# Properties predicted by machine learning for materials that may not exist (not first-principles results)

Calculations on LiTl3Cd2Cl9 (space group P-3m1) with ML-r2SCAN+U yield an estimated E_g of 0.00 eV.
Calculations on melt-quenched amorphous Ge-Nb-Se (22 at.% Nb and 21 at.% Se, balance Ge) with ML-r2SCAN (remark: a learned potential made the glass) yield a DC dielectric constant of 21.5.